| formula | space group | theory | shear modulus μ [GPa] |
|---|---|---|---|
| TeS2 | #5 | ML-r2SCAN+D4 | 10 |